silicon (110)–ScNiSi interface, with segregated O
functional: ML-r²SCAN with HSE06 band edges
remark: this method failed a lab check
electron barrier height: 0.34 eV

diamond (111)–Yb3Ge5 interface
functional: ML-r²SCAN with HSE06 band edges
remark: this method failed a lab check
electron barrier height: 4.17 eV